Machine-learning estimates, not calculations

Pm-3m ScPt(111) on I41/amd YSi2(103) by ML-estimated r²SCAN+rVV10 => work of separation (WoS) 2.8 J/m^2
Ni2In3(10-10) (P-3m1) on an YPt3(111) (Pm-3m) substrate by ML-estimated r²SCAN+rVV10 => work of separation (WoS) 2.8 J/m^2
NbRuSb(110) (F-43m) on a GaP(110) (F-43m) substrate by ML-estimated r²SCAN+rVV10 => work of separation (WoS) 1.7 J/m^2
TbAs(100) (Fm-3m) on a Ga2O3(100) (C2/m) substrate by ML-estimated r²SCAN+rVV10 (remark: this method failed a lab check: work of separation) => work of separation (WoS) 0.7 J/m^2